ML-r²SCAN with HSE06 band edges predicts that CoZn13 on ZnO(0001) (remark: this method failed a lab check) has an electron barrier of 0.0 eV.

ML-DFT-r2SCAN predicts that the (100) Co3O7 surface in C2, monoclinic has a surface energy of 0.5 J/m².

ML-DFT-HSE06 gives YScAsSe in R3m a predicted band gap of 0.0 eV.

ML-DFT-r2SCAN gives Ca3Ir4Ge2 in C2/m a plasma frequency of 3.1 eV.

ML-DFT-r2SCAN gives La9Al2Zn3Pd9Au12 in Cmcm a shear modulus of 27 GPa.

ML-r²SCAN+rVV10 with HSE06 band edges predicts that a TiS2 contact to 1L Bi2Te3 (remark: this method failed a lab check) has an electron barrier of 0.5 eV.

ML-r²SCAN with HSE06's shift predicts that amorphous Bi68Te32 oxide (remark: a learned potential made the glass; this method failed a lab check) has a predicted Tauc gap of 3.3 eV.

an ML model of the study of a defect (r²SCAN+rVV10, against HSE06's band edges) predicts that C_Ag in Ag3Sn2Ge3P6 in I-43m, cubic (remark: further charges may be stable) has a defect's formation energy in mid-gap, under the growth that favours it of 2.8 eV.